Rough figures, taken from calculations and perturbed at random

Calculations on a lanthanum substitutional on hafnium adjacent to a hydrogen interstitial in HfZrO4 (HZO) (space group Pc, #7) (chemically ordered alloy) with approximate DFT-HSE06 (remark: the host may rearrange around La_Hf–H_i(+2)) yield a charge-state transition level (2+/+) under the CBM of 4.9 eV. With approximate DFT-HSE06, we obtain for a boron substitutional on aluminum adjacent to a nitrogen self-interstitial in wurtzite aluminum nitride an E_b ((B_{Al}-N_{i})••• from B_{Al}• + N_{i}••, energy released on pairing) of 1.37 eV. With approximate DFT-HSE06, we obtain for Al on C's site next to interstitial C in C (space group Fd-3m) (remark: Al_C–C_i(+3) has rearranged away from the named sites; Al_C–C_i(+3) may not be converged) an E_b ((Al_{C}-C_{i})••• from Al_{C}• + C_{i}• + h⁺, energy released on pairing) of 4.8 eV. With approximate DFT-HSE06, we obtain for a silicon substitutional on gallium adjacent to a tin substitutional on gallium in monoclinic gallium oxide (remark: at or just beyond a band edge in HSE06) a charge-state transition level (2+/0) referenced to the VBM of 3.88 eV.